According to ML-r²SCAN+rVV10, monolayer Sb2Te3 on WSi2(110) has a unrelaxed work of separation of 1.38 J/m².